Estimated by a model fitted to DFT

{"compound": "cubic BaZrO₃(110)/tetragonal BiOI(001) interface", "method": "ML-predicted r2SCAN+rVV10", "work per unit area to separate the interface into two free surfaces [J/m2]": 0.29}